Estimated by a model fitted to DFT

face-centered cubic Pt(111) deposited on tetragonal BaS₃(001) by estimated r²SCAN+rVV10 (remark: this method failed a lab check: work of separation) → work of separation 1.45 J/m²
monoclinic Pd₇Se₂(001) deposited on tetragonal Pd₄Se(100) by estimated r²SCAN+rVV10 → work of separation 2.99 J/m²
Fm-3m Co2MnSi(111) on P-3m1 Ge2As2Te5(0001) by estimated r²SCAN+rVV10 (remark: this method failed a lab check: work of separation) → work of separation 2.35 J/m²
hexagonal Pt₂B(0001) deposited on B2 TbZn(110) by estimated r²SCAN+rVV10 → work of separation 3.72 J/m²
tetragonal Ta₂Si(101) deposited on hexagonal CdS(112̄0) by estimated r²SCAN+rVV10 (remark: this method failed a lab check: work of separation) → work of separation 1.94 J/m²
monoclinic CuAl(101̄) deposited on tetragonal SmSF(001) by estimated r²SCAN+rVV10 (remark: this method failed a lab check: work of separation) → work of separation 1.24 J/m²
cubic RhSi(100) deposited on hexagonal WN(0001) by estimated r²SCAN+rVV10 → work of separation 4.44 J/m²
hexagonal Tc(0001) deposited on trigonal Sb₂Te(0001) by estimated r²SCAN+rVV10 → work of separation 1.92 J/m²
Fm-3m Rh(100) on I4/mcm AgAuF4(110) by estimated r²SCAN+rVV10 (remark: this method failed a lab check: work of separation) → work of separation 1.37 J/m²
monoclinic Ga₂Se₃(010) deposited on rhombohedral Sr₂NI(101̄1) by estimated r²SCAN+rVV10 → work of separation 0.64 J/m²
orthorhombic RuB₂(001) deposited on tetragonal Nb₅Si₃(110) by estimated r²SCAN+rVV10 → work of separation 4.54 J/m²
monoclinic Co₂Al₉(101) deposited on trigonal Ag₂F(011̄1) by estimated r²SCAN+rVV10 → work of separation 2.25 J/m²